Estimated by a model fitted to DFT

## film of TmN (100) on rhombohedral CuAlO$_2$ (01-12)
ML-r2SCAN+rVV10 results
ideal work of separation (W$_{sep}$): 0.89 J/m²

## Pnnm CaCl2(100) on P63/mmc SrAgP(10-10)
ML-r2SCAN+rVV10 results
ideal work of separation (W$_{sep}$): 0.29 J/m²

## Pm-3m ScRh3(111) on P-3m1 Ta2C(0001)
ML-r2SCAN+rVV10 results
ideal work of separation (W$_{sep}$): 5.34 J/m²

## film of Na$_2$Se (111) on rhombohedral Ga$_2$O$_3$ (0001)
ML-r2SCAN+rVV10 results
ideal work of separation (W$_{sep}$): 1.75 J/m²

## film of TiO$_2$ (101) [I4$_1$/amd] on PtS (112)
ML-r2SCAN+rVV10 results
ideal work of separation (W$_{sep}$): 0.87 J/m²

## film of RuAl (100) on HfSiO$_4$ (110)
ML-r2SCAN+rVV10 results
remark: this method failed a lab check: work of separation
ideal work of separation (W$_{sep}$): 1.55 J/m²

## film of Y$_3$Ge$_5$ (001) on Cu$_3$Au (110)
ML-r2SCAN+rVV10 results
ideal work of separation (W$_{sep}$): 2.39 J/m²

## film of Si (100) on CuInS$_2$ (101)
ML-r2SCAN+rVV10 results
ideal work of separation (W$_{sep}$): 1.55 J/m²

## film of Pd$_3$Sn (110) on PtGe (001)
ML-r2SCAN+rVV10 results
ideal work of separation (W$_{sep}$): 2.82 J/m²

## film of Mo (110) on TiTc (110)
ML-r2SCAN+rVV10 results
ideal work of separation (W$_{sep}$): 6.39 J/m²

## film of Pb (100) on Cr$_3$C (001)
ML-r2SCAN+rVV10 results
ideal work of separation (W$_{sep}$): 2.28 J/m²

## film of SrAg$_5$ (10-10) on Pt$_3$Si (11-1)
ML-r2SCAN+rVV10 results
ideal work of separation (W$_{sep}$): 2.54 J/m²